Rough figures, taken from calculations and perturbed at random

We ran approximate HSE06 on a Ba-on-Hf substitution neighboring an interstitial H atom in monoclinic HfO₂ (No. 14) (remark: the host may rearrange around Ba_Hf–H_i(+1); the host may rearrange around Ba_Hf(0)) and found that its pair binding energy for (Ba_{Hf}–Hᵢ) (q = +1) formed from Ba_{Hf} (q = 0) + Hᵢ (q = +1) (energy released on pairing) is 0.34 eV.